Estimated by a model fitted to DFT

## monoclinic ZrO2 (P21/c), nearest-neighbour pair of Ca on the Zr sublattice and the Mg_Zr substitutional defect
surrogate HSE06 results
binding energy in the neutral charge state: 0.97 eV

## fluorite CeO2, La-on-Ce substitution paired with Be at a site normally held by Ce at nearest-neighbour distance
ML-HSE06 results
remark: shallow levels aren't counted
transition level above valence band (+1/0): 0.77 eV

## polar orthorhombic HfO2, Re at a site normally held by Hf in the first coordination shell of Te on the O sublattice
ML-HSE06 results
remark: shallow levels aren't counted
E_C − ε(-3/-4): 0.52 eV

## zinc-blende BN, Se_N-H_i complex
ML-HSE06 results
binding energy for Se_N(+1) + H_i(+1) → Se_N–H_i(+2): -0.72 eV

## β-Ga2O3, O interstitial beside Mo at a Ga site
estimated HSE06 results
remark: shallow levels aren't counted
thermodynamic +1/0 level above the valence band: 2.63 eV

## wurtzite GaN, P_Ga-Se_N pair
estimated HSE06 results
binding energy associated with P_Ga(+2) + Se_N(+1) → P_Ga–Se_N(+3): -1.15 eV

## α-Al2O3, nearest-neighbor pair of a K_i interstitial and substitutional Ti on the Al sublattice
ML-HSE06 results
remark: shallow levels aren't counted
position of the 0/-2 level above the VBM: 7.91 eV

## low quartz (SiO2), Cu atom occupying a Si site next to a Li atom occupying a Si site
estimated HSE06 results
fixed-charge binding energy (q = +1): 2.65 eV

## alpha-quartz germanium dioxide (P3<sub>1</sub>21, no. 152), vanadium interstitial defect next to a P substitutional on Ge
ML-estimated DFT-HSE06 results
E<sub>bind</sub> (energy cost of separating the pair) for (P<sub>Ge</sub>–vanadium<sub>i</sub>)<sup>0</sup> from P<sub>Ge</sub><sup>1+</sup> + vanadium<sub>i</sub><sup>1-</sup>: 1.79 eV

## Sc2O3 (Ia-3), diffusing Fe interstitials in the +1 charge state, bixbyite
ML-estimated r2SCAN results
energy barrier for diffusion (excluding formation): 1.08 eV

## wurtzite AlN, La on Al's site next to Se on N's site
estimated HSE06 results
remark: shallow levels aren't counted
+1/0 level, VBM-referenced: 5.09 eV

## zinc-blende GaAs, complex of a Cu_Ga substitution and Hf on the Ga site
ML-estimated HSE06 results
E_B (neutral): 1.55 eV

## HfZrO4 (Pc), nearest-neighbor pair of I on the O site and substitutional Fe on the Zr sublattice, an ordered alloy
ML-estimated HSE06 results
neutral complex dissociation energy: 4.93 eV

## Si3N4, interstitial Ti atom with charge 0, β-phase
surrogate r2SCAN results
migration barrier: 0.56 eV

## bixbyite In2O3, nearest-neighbour pair of a single K atom replacing In and H at an interstitial site
ML-predicted HSE06 results
stabilization energy of the pair in K_In(-1) + H_i(+1) → K_In–H_i(0): 1.02 eV

## diamond cubic Si, N_i defect with Pt occupying one Si site as its nearest neighbour
ML-predicted HSE06 results
remark: shallow levels aren't counted
ε(+1/0) referenced to the valence band edge: 0.34 eV

## hexagonal La2O3, Cu on La's site next to Se on O's site
ML-estimated HSE06 results
fixed-charge binding energy (q = 0): 2.19 eV

## InGaZnO4 (P2/m), Be on Zn's site next to Sn on In's site, an ordered alloy
surrogate HSE06 results
neutral complex dissociation energy: -0.01 eV

## 2H-MoS2, nearest-neighbor pair of an O interstitial and W in place of one Mo atom
estimated HSE06 results
binding energy (positive if they attract) (Fermi level at mid-gap): -0.04 eV

## SiC (F-43m), Co on interstitial sites carrying total charge +1, 3C
ML-estimated HSE06 results
long-range migration barrier: 2.82 eV

## rutile TiO2, Zn_Ti-H_i complex
ML-estimated HSE06 results
remark: shallow levels aren't counted
transition level for +1/-1 relative to the VBM: 0.58 eV

## 2H-WS2, Ag_W-Y_W pair
ML-HSE06 results
remark: shallow levels aren't counted
energy of the 0/-1 transition below the conduction band bottom: 1.15 eV

## 2H-WSe2 (P63/mmc), complex of Ni at an interstitial site and C at a site normally held by Se at nearest-neighbour separation
surrogate HSE06 results
binding energy (positive if they attract) (between neutral defects): 1.45 eV

## rutile SnO2, Si_Sn-W_Sn pair
surrogate HSE06 results
E_B (neutral): 0.14 eV

## TiN (Fm-3m), vacancy-mediated Se diffusion, rock-salt, on N's site, paired with a vacancy of N
ML-predicted r2SCAN results
long-range migration barrier: 3.84 eV

## sinoite (Si2N2O), Ga substituting for Si paired with substitutional S on the O sublattice
surrogate HSE06 results
remark: shallow levels aren't counted
transition level above valence band (+1/0): 1.31 eV

## rhombohedral LiTaO3, Br_O–V_O complex carrying total charge +3
estimated HSE06 results
activation energy for migration: 2.23 eV

## Cu2O (Pn-3m), interstitial W in charge state +2, cuprite
estimated r2SCAN results
migration barrier: 1.3 eV

## zinc-blende SiGe, complex of a Co atom at an interstitial site and a Fe_i interstitial, an ordered alloy
estimated HSE06 results
remark: shallow levels aren't counted
energy of the +1/0 transition above the valence band top: 0.98 eV

## zinc oxide, pair made of a vanadium interstitial defect and Sr at the Zn position
ML-HSE06 hybrid DFT results
pair binding energy (Sr_Zn (q = 0) + vanadium_i (q = +2) → (Sr_Zn–vanadium_i) (q = +2), energy released on pairing): 0.16 eV

## diamond (C), nearest-neighbor pair of a Fe_i interstitial and substitutional O on the C sublattice
ML-HSE06 results
binding energy (positive if they attract) (between neutral defects): 4.48 eV

## HfSiO4 (I41/amd), Ta on the Si sublattice and Ti on the Hf sublattice side by side
ML-HSE06 results
remark: shallow levels aren't counted
transition level above valence band (-2/-3): 6.62 eV